| formula | space group | method | hole eff. mass [m0] |
|---|---|---|---|
| ZnGa<sub>2</sub>TeO<sub>6</sub> | Pnnm, No. 58 | ML-r²SCAN+U | 4.1 |
| Sr<sub>3</sub>NBr<sub>3</sub> | C2/m, No. 12 | ML-r²SCAN+rVV10 | 11.4 |
| PrPO<sub>4</sub> | I4<sub>1</sub>/amd, No. 141 | ML-r²SCAN | 3.03 |
| Na<sub>3</sub>Mg<sub>2</sub>OsO<sub>6</sub> | C2/m, No. 12 | ML-r²SCAN | 5.8 |
| GdAl<sub>23</sub>Ge<sub>6</sub>O<sub>48</sub> | Pm, No. 6 | ML-r²SCAN | 9.1 |
| SrYAgO<sub>3</sub> | C2/m, No. 12 | ML-r²SCAN+rVV10 | 1.62 |
| C<sub>17</sub>H<sub>13</sub>NO | P-1, No. 2 | ML-r²SCAN+rVV10 | 8.1 |
| C<sub>26</sub>H<sub>12</sub>N<sub>4</sub>S<sub>2</sub> | P-1, No. 2 | ML-r²SCAN+rVV10 | 3.7 |
| C<sub>9</sub>H<sub>13</sub>Cl<sub>2</sub>I<sub>3</sub>O | Cc, No. 9 | ML-r²SCAN+rVV10 | 6.7 |
| ordered Mg<sub>0.5</sub>Cd<sub>0.5</sub>Te<sub>0.25</sub>S<sub>0.75</sub> | C2, No. 5 | ML-r²SCAN+rVV10 | 1.01 |
| K5(HF2)F4·2H2O | Pccn | ML-r²SCAN | 29.8 |
| Ga<sub>2</sub>FeAs<sub>2</sub>PO<sub>12</sub> | Cm, No. 8 | ML-r²SCAN+U | 5.6 |
| ZnScInF<sub>6</sub> | P312, No. 149 | ML-r²SCAN | 1.61 |
| C<sub>4</sub>H<sub>14</sub>Br<sub>2</sub>Ge<sub>2</sub>O | C2/c, No. 15 | ML-r²SCAN+rVV10 | 5.4 |
| Na<sub>3</sub>In<sub>2</sub>F<sub>9</sub> | P-3m1, No. 164 | ML-r²SCAN | 5.9 |
| TlAuUSe3 | Cmcm | ML-r²SCAN+rVV10 | 3.18 |